Output of a DFT surrogate (not calculations)

formula, method, interface energy [J m-2]
Ni5Ga3 on AlP(110), ML-r2SCAN, 1.02
CoSi–InGaP₂(110) interface, ML-r2SCAN, 1.70
LaRh₂–AlGaAs₂(110) interface, ML-r2SCAN, -0.07
"Mg₅Ga₂–Si(001) interface, with B segregated at the interface", ML-r2SCAN, 0.78
Sc₃Si₅–3C-SiC(110) interface, ML-r2SCAN, 1.88
"Pt2Sn3 on Si(111), with segregated Ge", ML-r2SCAN, 0.46
CrSi–Si(111) interface, ML-r2SCAN, 1.40
PtSn₄–AlSb(001) interface, ML-r2SCAN, 0.45
MoIr on CdS(0001), ML-r2SCAN, 1.22
TiS–6H-SiC(0001̄) interface, ML-r2SCAN, 1.47
RhAs on CdZnTe2(001), ML-r2SCAN, 0.81
YGe on 3C-SiC(001), ML-r2SCAN, 1.79
Rh₂Si–InAlP₂(110) interface, ML-r2SCAN, 0.70
Sc₃CoC₄–Si(110) interface, ML-r2SCAN, 0.35
AuCu on ZnTe(001), ML-r2SCAN, 0.81
"VPd₃–Si(001) interface, with In segregated at the interface", ML-r2SCAN, -0.43
Tl–AlGaN₂(101̄0) interface, ML-r2SCAN, 1.91
Ni₂Si–BeTe(001) interface, ML-r2SCAN, 1.70
TiNi–H-terminated diamond(110) interface, ML-r2SCAN, 1.05
ScSb–Ge(111) interface, ML-r2SCAN, 0.40
"WIr3 on Si(111), with segregated La", ML-r2SCAN, -0.19
HfGe–AlGaAs₂(001) interface, ML-r2SCAN, 0.67
VPt₂–ZnSe(001) interface, ML-r2SCAN, 1.37
TiAl3 on β-Ga2O3(010), ML-r2SCAN, -1.24
Zr–SiGe(001) interface, ML-r2SCAN, -1.88
SrVO₃–Cd₂SeTe(001) interface, ML-r2SCAN, 0.05
TiAl₃–H-terminated diamond(111) interface, ML-r2SCAN, 0.71
Ti₃Pd₅–6H-SiC(0001) interface, ML-r2SCAN, 1.50
La3Sn7 on InAlAs2(110), ML-r2SCAN, 0.07
TaN on β-Ga2O3(001), ML-r2SCAN, -2.19
Pt₂Ge–InGaAs₂(001) interface, ML-r2SCAN, 0.47
NbPd₃–GaP(110) interface, ML-r2SCAN, 0.63